A fitted model's guesses for possibly hypothetical materials.

| crystal | symmetry | case | theory | remark | result |
|---|---|---|---|---|---|
| tetragonal Gd2WS6 (gadolinium tungsten sulfide) | I41/acd | - | ML-HSE06, on the structure from r2SCAN+U | - | clamped-ion dielectric permittivity ε(∞) 7.03 |
| rhombohedral Sr2RuAl intermetallic | R3m | - | ML-r2SCAN+rVV10 | - | incompressibility 26.5 GPa |
| Fe7Au | P4/mmm | - | ML-r2SCAN+rVV10 | - | predicted bandgap energy 0.00 eV |
| orthorhombic Eu(OH)At(100) surface | Pnma | - | ML-r²SCAN | - | surface energy per unit area 0.31 J/m² |
| orthorhombic GaO (gallium oxide) | Imm2 | (010) slab, from the bulk band edges | ML-HSE06 | - | E_vac − E_VBM 7.25 eV |
| non-crystalline Si–Al–O–N (27.1 at.% Si, 11.6 at.% Al, 40.4 at.% O and 20.8 at.% N) | - | - | ML-r2SCAN+rVV10 | a learned potential made the glass | density ρ 2.77 g/cm³ |
| trigonal CsScPuBr6 (cesium scandium plutonium bromide) | P312 | - | ML-r2SCAN+U+rVV10 | - | ΔEf -1.94 eV atom⁻¹ |
| stack with a mixed oxide of rubidium (75%) and scandium (25%) between amorphous SiO2 and amorphous HfO2 | - | - | ML-r²SCAN | a learned potential made the glass; this method failed a lab check; the HfO2 is largely crystalline | Vt shift -1.669 V |
| hexagonal TaTe2 (tantalum telluride) | P63/mmc | (0001) slab | ML-r2SCAN+D4 | - | vacuum work function 4.99 eV |
| orthorhombic RbSiTe2 | Fmm2 | - | ML-r²SCAN | - | CBM effective mass 0.57 m0 |
| rhombohedral Pd23CoSb12Sc12 | R3 | - | ML-r²SCAN | - | rigidity modulus 37.7 GPa |
| trigonal Ge2Sb2Te5(0001) on top of orthorhombic BaCu2Se2(001) | - | - | ML-r2SCAN+rVV10 with HSE06 band edges | - | ΔEv (Ge2Sb2Te5 relative to BaCu2Se2) 0.26 eV |